Estimates, from a fitted model

For each compound: ML-estimated band gap energy [eV]; ML-estimated bulk modulus [GPa]; ML-estimated melting point [kelvin]
Sr1.2Ba0.8H3F is 3.21, 39, 1178
Fe1.75Cu0.25O3 is 1.87, 200, 1584
CuSiK2O4 is 2.73, 58, 1352
Cs1.6K0.4NaInCl6 is 4.64, 20, 888
TaPb2O5 (C2/m) is 3.38, 56, 1376
Na7Fe3Se8 is 1.21, 25, 930
BaZr0.999Sm0.001O3 is 4.87, 160, 2949
Be4Ge2O8.9S0.1H2 is 5.95, 80, 1381